Rough figures, taken from calculations and perturbed at random

{"compound": "TiC", "space_group": "Fm-3m", "system": "Ni hopping via vacancies, rock-salt, on Ti's site, paired with a vacancy of Ti", "method": "approximate r2SCAN", "remark": "The search reached its limit of time before it had tried every likely hop, so a lower path is likelier than usual; The C atoms round a vacancy of Ti can bond to each other in many ways, of which a search meets only some", "migration energy (in all three dimensions) [eV]": 5.87}
{"compound": "GaN", "space_group": "P63mc", "system": "Cl migration by the interstitial mechanism, wurtzite, charge +1", "method": "approximate HSE06", "migration barrier (in all three dimensions) [eV]": 0.52}
{"compound": "zinc-blende BAs", "system": "interstitial N, q = -1", "method": "approximate r2SCAN", "long-range migration barrier (in all three dimensions) [eV]": 1.21}
{"compound": "SnO2", "system": "Hf on the Sn site paired with a Sn vacancy carrying total charge -4, rutile", "method": "approximate r2SCAN", "remark": "r2SCAN's barrier changed by -0.36 eV from the smaller supercell to the larger, so it may not be converged in the cell's size", "migration barrier (along [0 0 1]) [eV]": 3.16}